# Machine-learning estimates for possibly hypothetical materials (not first-principles results)

With ML-r²SCAN, we obtain for Ag5CuF12Ru (space group R3m) an electron effective mass m* of 12.3 m0.
Calculations on Na2Cu(C5O5)2·6H2O (space group P-1) with ML-r2SCAN+rVV10 yield an electron effective mass m* of 12.7 m0.